Neural-network predictions for real and hypothetical materials (not calculations).

Compound & Space group & Method & Lowest photon energy with direct absorption coefficient α_dir ≥ 10 μm⁻¹ [eV] \\
\hline
TlNa₂CsCl₄ & #10 & ML-r2SCAN+rVV10 shifted to the HSE06 gap & 5.26 \\
WFeNi₂O₆ & #1 & ML-r2SCAN+U shifted to the HSE06 gap & 3.05 \\
PuSn₂O₆ & #164 & ML-r2SCAN shifted to the HSE06 gap & 4.21 \\
Rb4PdF6 & R-3c & ML-r2SCAN+U shifted to the HSE06 gap & 6.36 \\
BaPoS3 & Pba2 & ML-r2SCAN shifted to the HSE06 gap & 2.36 \\
CdCu₂SiTeS₃ & #8 & ML-r2SCAN shifted to the HSE06 gap & 2.99 \\
KTl2BiF6 & R3 & ML-r2SCAN+rVV10 shifted to the HSE06 gap & 5.47 \\
BiNa₂RbCl₆ & #146 & ML-r2SCAN shifted to the HSE06 gap + SOC & 4.08 \\
GaBa₂GeP & #11 & ML-r2SCAN+rVV10 shifted to the HSE06 gap & 1.07 \\
Bi₄HgAu₅Cs₅ & #12 & ML-r2SCAN shifted to the HSE06 gap & 1.93 \\
ZrSr₂F₈ & #121 & ML-r2SCAN shifted to the HSE06 gap & 9.22 \\
Sr7H12SNO6 & P-1 & ML-r2SCAN+rVV10 shifted to the HSE06 gap & 5.43 \\
C₈H₁₅FN₆O₄Se & #2 & ML-r2SCAN+rVV10 shifted to the HSE06 gap & 4.77 \\
La4O4SeS2 & Amm2 & ML-r2SCAN shifted to the HSE06 gap & 3.63 \\
RaRbK₅Cl₁₀ & #15 & ML-r2SCAN+rVV10 shifted to the HSE06 gap & 5.30 \\
sodium nitrate & #160 & ML-r2SCAN shifted to the HSE06 gap & 6.44 \\
Bi₂Si₄N₁₂ & #64 & ML-r2SCAN+rVV10 shifted to the HSE06 gap & 1.78 \\
Ti₆U₂Sr₃Ba₃N₁₆ & #166 & ML-r2SCAN shifted to the HSE06 gap & 2.42 \\
KYZrO4 & P-421m & ML-r2SCAN shifted to the HSE06 gap & 6.32 \\
HgK₂BBr₆ & #12 & ML-r2SCAN+rVV10 shifted to the HSE06 gap & 2.47 \\
BiMn₂O₆Ta & #62 & ML-r2SCAN+U shifted to the HSE06 gap & 4.39 \\
Fe₈InTl₇Rb₁₆O₃₂ & #14 & ML-r2SCAN shifted to the HSE06 gap & 3.42 \\
C₁₅H₁₀BrFO & #2 & ML-r2SCAN+rVV10 shifted to the HSE06 gap & 3.58 \\
C₂₀H₁₂FeN₈Pd & #2 & ML-r2SCAN+rVV10 shifted to the HSE06 gap & 3.20 \\
PtRb₂I₂Br₄ & #139 & ML-r2SCAN+rVV10 shifted to the HSE06 gap & 2.42 \\
BiLaK₂Se₄ & #10 & ML-r2SCAN shifted to the HSE06 gap + SOC & 2.34 \\
K₂GeCCl₂O₄ & #4 & ML-r2SCAN shifted to the HSE06 gap & 6.66 \\
CoSbTe & P213 & ML-r2SCAN shifted to the HSE06 gap & 1.36 \\
Tl₂PuICl₃O₂ & #2 & ML-r2SCAN shifted to the HSE06 gap & 1.98 \\
CrCu₂KCl₈ & #2 & ML-r2SCAN+U+rVV10 shifted to the HSE06 gap & 3.06 \\
C₆F₁₈AsCl₂LiSi₂ & #2 & ML-r2SCAN+rVV10 shifted to the HSE06 gap & 6.35 \\
V2Ir2GeSi & Pm & ML-r2SCAN shifted to the HSE06 gap & 2.01 \\